# Approximate values from a learned model for real and hypothetical materials

We ran ML-DFT (r2SCAN) on PtScSb (F-43m) and found that its m_e* is 0.93 m_e.
We ran ML-r2SCAN+rVV10 on Cu2CdSiTe4(001) covered by copper disulfide (100) (remark: this method failed a lab check) and found that its separation work is 0.49 J m⁻².
We ran ML-DFT (r2SCAN) on Zn8Si (I4/mmm) and found that its predicted E_g is 0.00 eV.
We ran ML-DFT (r2SCAN) on Ti4GeN2 (Cmcm) and found that its ω_p is 3.02 eV.
We ran ML-r2SCAN with HSE06 band edges on the La3In/aluminum nitride (000-1) interface (remark: this method failed a lab check) and found that its Schottky barrier Φ_n is 2.32 eV.
When Ti substituting for Li in Li2PtSb6O18 (P3) is calculated with ML-hybrid DFT (HSE06) (remark: further charges may be stable), the (+1/0) donor level above the valence band is 2.63 eV.
We ran ML-DFT (r2SCAN) on Ti2BZn(110) (Cmcm) and found that its workfunction is 3.83 eV.
We ran ML-r2SCAN+rVV10 with HSE06 band edges on a zirconium triselenide (001)/ferroelectric orthorhombic hafnium oxide (100) junction and found that its valence-band offset (film minus the substrate) is 2.39 eV.
When the calcium(111)/thorium dioxide (111) (fluorite type) interface is calculated with ML-r2SCAN+rVV10 with HSE06 band edges, the Schottky barrier Φ_n is 1.16 eV.
When a neutral Si vacancy in KSiS3 (P42/mnm) (Si-rich) is calculated with ML-DFT (r2SCAN), the defect formation enthalpy ΔH_f is 3.46 eV.
When SrGeSe2 (Pnma) is calculated with ML-r2SCAN+rVV10 and HSE06, the static k value is 16.1.
When a tantalum diboride (0001) contact on beryllium selenide (110) is calculated with ML-r2SCAN+rVV10 with HSE06 band edges (remark: this method failed a lab check), the Schottky barrier Φ_n is 1.05 eV.
We ran ML-r2SCAN+rVV10 with HSE06 band edges on a chromium monoboride (111) contact on indium antimonide (110) (remark: this method failed a lab check) and found that its Schottky barrier Φ_n is -0.41 eV.
When Sc2Ta2AgBF22 (P-4) is calculated with ML-r2SCAN+rVV10, the ΔE_f is -3.27 eV/atom.
When Ti2Na5F13 (C2/m) is calculated with ML-hybrid DFT (HSE06), the predicted E_g is 6.45 eV.
We ran ML-DFT (r2SCAN) on a-Si0.7B0.11P0.19 (remark: a learned potential made the glass; the modulus is about 15% above a fully relaxed glass's) and found that its Young's modulus is 93 GPa.
When Ag2CsAsSeS3 (P1) is calculated with ML-r2SCAN+rVV10, the effective mass of holes is 0.80 m_e.
When the indium phosphide/In0.0625Al0.125Ga0.8125As interface on Ge(110) is calculated with ML-HSE06 + spin-orbit coupling (remark: this method failed a lab check), the conduction-band offset (second layer minus the first layer) is 0.16 eV.
When a neutral S vacancy in Sn2Sr3S7 (Pbam) (S-rich) is calculated with ML-r2SCAN+rVV10, the defect formation enthalpy ΔH_f is 1.27 eV.
We ran ML-DFT (r2SCAN) on Ir2ZnMgY2 (Pnma) and found that its ΔE_f is -0.71 eV/atom.
When the dilute limit of Pd doping in In (I4/mmm) is calculated with ML-DFT (r2SCAN), the heat of solution ΔH_sol from the pure element is -0.47 eV.
We ran ML-HSE06 + spin-orbit coupling on the AlGaN (Al content 6.25%)/In0.3125Al0.25Ga0.4375N interface on GaN(0001) (remark: this method failed a lab check) and found that its conduction-band offset (second layer minus the first layer) is -0.62 eV.
When the HfIr3/AlGaAs2(110) interface is calculated with ML-r2SCAN with HSE06 band edges (remark: this method failed a lab check), the Schottky barrier Φ_n is 0.78 eV.
When a-In0.28Ge0.27Se0.45 is calculated with ML-r2SCAN with HSE06's shift (remark: a learned potential made the glass; this method failed a lab check), the predicted optical band gap (Tauc) is 0.55 eV.